Surrogate-model predictions

Calculations on orthorhombic V₃B₄ (001) with a tetragonal TaO₂ (100) overlayer with ML-predicted r2SCAN+rVV10 yield a work of separation (WoS) of 3.31 J/m2.
Calculations on cubic BaMoO₃ (100) with a tetragonal Mn₂Au (001) overlayer with ML-predicted r2SCAN+rVV10 yield a work of separation (WoS) of 2.5 J/m2.
Calculations on cubic Ir (100) with a cubic HoTl (110) overlayer with ML-predicted r2SCAN+rVV10 yield a work of separation (WoS) of 4.48 J/m2.
Calculations on P4/mmm Ba2Nb5O9(001) on P6/mmm YbSi2(11-20) with ML-predicted r2SCAN+rVV10 yield a work of separation (WoS) of 1.37 J/m2.